ML-r²SCAN+rVV10 gives Fm-3m Au(111) on P63/mmc CrSb(10-10) a contact potential difference Φ(film) − Φ(substrate) of 0.3 eV.
ML-r²SCAN predicts that Co4ZrLa (#216) has an electrical resistivity times electron MFP of 19 ×10⁻¹⁶ Ω m².
ML-r²SCAN gives Pt4Al3MgY5 (#5) a density of states at the Fermi level with spin-orbit coupling of 0.6 per eV per atom.
ML-r²SCAN+rVV10 predicts that Ba2CaBi2 (P-1) has a maximum phonon frequency of 198 cm^-1.
ML-DD-r²SCANH with spin-orbit coupling predicts that LuCsP2Se6 (#149) has a DD-r2SCANH minimum direct gap minus fundamental gap of 0.08 eV.
ML-HSE06 gives Mg6SiO8 (#225) a predicted minimum direct band gap of 6.9 eV.
ML-r²SCAN+rVV10 shifted to the HSE06 gap gives P17H13NO3 (#62) an α_direct at λ = 589 nm of 0 per μm.
ML-r²SCAN+rVV10 predicts that CsKZnI4 (C2/c) has an energy of the next conduction band above the lowest one of 0.4 eV.
ML-r²SCAN predicts that ScLu3S6 (#11) has a zero-point energy of 37 meV/atom.
ML-r²SCAN gives ZnAgYCa (#216) an ε2^inter(0.5 eV) of 92.
ML-r²SCAN predicts that AuRh9Be2 (#123) has an ε2^inter(3 eV) of 13.
ML-r²SCAN+rVV10 with HSE06 band edges gives Im-3m K(110) on Fd-3m ZnCr2O4(110) (remark: this method failed a lab check) a barrier height ΦBp of 2.5 eV.
ML-r²SCAN with HSE06's shift predicts that amorphous La88B12 oxynitride with 75% N (remark: a learned potential made the glass; this method failed a lab check) has a n at 633 nm of 2.46.
ML-r²SCAN+rVV10 shifted to the HSE06 gap gives Tl2Rb3Br5 (#12) a n(589 nm) of 1.9.
ML-r²SCAN gives BeGeSeSCl2 (#122) a bulk modulus of elasticity of 17 GPa.
ML-r²SCAN+U gives Co2Bi3CaO8 (#8) a largest on-site spin moment (sphere-integrated) of 2.7 μB.